The numbers that follow are not calculations or measurements: all are machine-learned estimates of what the specified method would give. Some random noise has been added.

The value we adopt for the ML-r2SCAN work of separation (relaxed, with the impurity staying on whichever surface gives the lower energy) of the Cu(001)/TiSi-ended Ti5Si3(0001) (Mn5Si3 structure) boundary decorated with 1.0e15 atoms/cm² of Si (remark: not checked against measurements) is 2.3 J/m2.
With the ML-r2SCAN functional, the segregation energy (dopant energy at the best interface site minus that inside the semiconductor) for a substitutional Be atom at the SiGe(001) face beneath a layer of Y3Si5 (remark: an idealized interface) works out to -1.82 eV.
In the case of the Fe(110)/PdCoO2(01-12) (delafossite structure) interface after the addition of 0.40 ML of Cl (remark: not checked against measurements), the relaxed work of separation (cost per unit area of detaching the film, with the impurity on the more favourable face) from ML-r2SCAN is 0.18 J/m².
For the amorphous Y0.8Ta0.2O1.7/SiGe3(001) heterointerface hosting an extra Cu atom between lattice sites (remark: an idealized interface; a learned potential made the glass), we find the ML-r2SCAN interfacial segregation energy to be -0.87 eV.
Going by ML-HSE06, the pairing energy (isolated neutral defects minus neutral pair, positive if bound) for SiGe, ordered as zinc blende (the real alloy is random) with a single N interstitial sitting right next to a single Ru interstitial should be 1.4 eV.
The entry for the Li_i defect at the Si(001) face beneath a layer of V3Ge (relaxed from COD 1538974) (remark: an idealized interface) records the ML-r2SCAN interface segregation energy as about -0.3 eV.
The value we adopt for the ML-HSE06 pair binding energy of La2O3 with a single vanadium interstitial sitting right next to S at an interstitial site (remark: all defects neutral) is 5.0 eV.
Within the ML-r2SCAN approximation, the segregation energy for one Cu atom in an interstitial position at the Hf5Ge3 (Mn5Si3 type)/Si(110) interface (remark: an idealized interface) takes the value about -1.5 eV.
Within the ML-r2SCAN approximation, the interfacial dopant segregation energy for the S_Si substitutional defect where Pt3In meets Si(001) (remark: an idealized interface) takes the value -1.9 eV.
What does ML-r2SCAN give for the segregation energy (minimum dopant energy over interface sites minus its energy within the semiconductor) of the Nb3Rh/Si(110) interface with an extra vanadium atom between lattice sites (remark: an idealized interface)? -2.39 eV.
For the pair binding energy (energy of the isolated neutral defects minus that of the neutral pair) for one Co atom in an interstitial position and the Fe interstitial on neighbouring sites in Si, the ML-HSE06 value is about 1.06 eV.
Checked the ML-r2SCAN relaxed work of separation (impurity left on the energetically preferred surface) for an overlayer of Ag(001) on molybdenum disilicide-type WSi2(001) with B at 0.18 monolayer coverage at the buried interface (remark: not checked against measurements) and got 1.7 J/m².
